Crystal & Functional & Result \\
\hline
rhombohedral AlF$_{3}$(01$\bar{1}$2) deposited on tetragonal GeO$_{2}$(100) & ML-r2SCAN+rVV10 with HSE06 band edges & valence band lineup (AlF$_{3}$ measured from GeO$_{2}$) -2.44 eV \\
cubic ScF$_{3}$(110) deposited on cubic Si(100) & ML-r2SCAN+rVV10 with HSE06 band edges & valence band lineup (ScF$_{3}$ measured from Si) -6.44 eV \\
F-43m InAs(110) on Pnna BiTaO4(010) & ML-r2SCAN+rVV10 with HSE06 band edges & valence band lineup (InAs measured from BiTaO$_{4}$) 2.18 eV \\
monoclinic Y$_{2}$MoO$_{6}$(100) deposited on orthorhombic MgTi$_{2}$O$_{5}$(110) & ML-r2SCAN+rVV10 with HSE06 band edges & valence band lineup (Y$_{2}$MoO$_{6}$ measured from MgTi$_{2}$O$_{5}$) 0.79 eV \\